Estimated by a model fitted to DFT

formula & symmetry & system & functional & remark & result \\
\hline
monoclinic HfO2 & - & single F atom replacing O immediately neighbouring Na substituting for Hf & ML-HSE06 & shallow levels aren't counted & (+2/+1) level measured from the valence band maximum 0.29 eV \\
α-Al2O3 & R-3c & Fe at an Al site next to Si at an O site & ML-predicted HSE06 & shallow levels aren't counted & location of ε(+1/0) above the valence band edge 3.52 eV \\
α-quartz SiO2 & - & Cr atom at an interstitial site beside Se substituting for O & ML-HSE06 & shallow levels aren't counted & location of ε(+2/+1) above the valence band edge 2.54 eV \\
monoclinic Ga2O3 & - & O_i defect adjacent to Y at a site normally held by Ga & ML-estimated HSE06 & shallow levels aren't counted & +2/+1 thermodynamic level (from VBM) 0.6 eV \\
silicon & - & Te replacing a Si atom paired with interstitial Cu & ML-predicted HSE06 & shallow levels aren't counted & +1/0 level relative to the VBM 1.01 eV \\
wurtzite AlN & - & C on Al's site next to Si on Al's site & ML-estimated HSE06 & shallow levels aren't counted & transition level above valence band (+1/0) 3.56 eV \\
wurtzite GaN & P63mc & complex of F substituting for N and La on the Ga site & estimated HSE06 & shallow levels aren't counted & (+2/0) level measured from the valence band maximum 2.5 eV \\
β-Si3N4 & - & nearest-neighbour configuration of Al substituting for Si and K substituting for Si & ML-predicted HSE06 & shallow levels aren't counted & 0/-1 thermodynamic level (from VBM) 1.4 eV \\
cubic diamond (C) & - & C monovacancy adjacent to a single Ti atom replacing C & surrogate HSE06 & shallow levels aren't counted & transition level above valence band (-1/-2) 3.23 eV \\
Hf0.5Zr0.5O2 in hafnia's polar orthorhombic form, with Hf and Zr in alternate (001) planes & - & Ca_Zr substitution paired with Y on the Zr site & estimated HSE06 & shallow levels aren't counted & transition level above valence band (-1/-3) 1.43 eV \\
baddeleyite (ZrO2) & - & nearest-neighbour pair of Fe at an interstitial site and the Si-on-Zr substitution & ML-HSE06 & shallow levels aren't counted & transition level above valence band (+4/+3) 0.31 eV \\